Machine-learning estimates, not calculations

monoclinic ZrO2, +3 state of diffusing Co interstitials
functional: estimated HSE06
activation energy for migration: 3.11 eV

monoclinic HfO2 (P21/c), Al_Hf-O_i complex
functional: estimated HSE06
binding energy (positive if they attract) (Al_Hf(-1) + O_i(+1) → Al_Hf–O_i(0)): 1.2 eV